# Approximate values from a learned model for materials that may not exist (not first-principles results)

When Al3Cr3Ir2Ru4 (Fm-3m) is calculated with ML-r2SCAN meta-GGA, the Re(ε) at 633 nm is 10.3.

We ran ML-r2SCAN+rVV10 on BaRhSi (#129) and found that its Re(ε) at 633 nm is 0.2.